Surrogate-model predictions

When sulfur incorporated on the nitrogen sublattice neighboring interstitial chlorine in w-aluminum nitride is calculated with estimated HSE (remark: shallow levels aren't counted), the (2+/+) charge transition level above the VBM is 2.52 eV.
We ran estimated HSE on interstitial iron neighboring interstitial nitrogen in ordered Hf0.5Zr0.5O2 [Pc] (ordered arrangement of the alloy atoms) and found that its binding energy Eb (Fe_i^+ + N_i^- ⇌ (Fe_i–N_i)^0, positive if bound) is 0.67 eV.
When interstitial indium diffusion in hafnium oxide [Pca21] (polar orthorhombic, q = +3) is calculated with ML-HSE, the migration barrier is 2.13 eV.
We ran ML-predicted HSE on iron incorporated on the lanthanum sublattice neighboring germanium incorporated on the lanthanum sublattice in hexagonal lanthanum oxide and found that its binding energy Eb (Fe_La^+ + Ge_La^+ ⇌ (Fe_La–Ge_La)^2+, positive if bound) is 0.32 eV.
When niobium incorporated on the zirconium sublattice neighboring silicon incorporated on the oxygen sublattice in monoclinic zirconia [P21/c] is calculated with ML-estimated HSE (remark: shallow levels aren't counted), the (5+/3+) charge transition level above the VBM is 2.45 eV.
We ran ML-predicted HSE on carbon incorporated on the oxygen sublattice neighboring interstitial lithium in low quartz (silica) and found that its binding energy Eb (C_O^+ + Li_i^+ ⇌ (C_O–Li_i)^2+, positive if bound) is -0.46 eV.
We ran surrogate HSE on silver incorporated on the aluminum sublattice neighboring tantalum incorporated on the aluminum sublattice in B3 aluminum arsenide and found that its binding energy Eb (Ag_Al^2- + Ta_Al^0 ⇌ (Ag_Al–Ta_Al)^2-, positive if bound) is 0.19 eV.
We ran ML-predicted HSE on interstitial tin diffusion in disilicon dinitride oxide [Cmc21] (orthorhombic, q = 0) and found that its migration barrier is 0.9 eV.